Estimates from a network trained on simulations (not first-principles results).

* amorphous Si86C14 at 2.298 g/cm³: ML-DFT-r2SCAN (remark: a learned potential made the glass) static dielectric constant 17.4
* Sb(0001) (R-3m) on a Sb2Te3(0001) (R-3m) substrate: ML-r2SCAN+rVV10 with HSE06 band edges (remark: this method failed a lab check) Ec − EF at the interface -0.28 eV
* BeInAlSiP4 in R-3m: ML-DFT-r2SCAN (remark: without LO-TO splitting) highest-frequency Γ mode without LO–TO splitting 566 cm⁻¹
* Au6Ga in R-3: ML-r2SCAN+rVV10 estimated band gap Eg 0.00 eV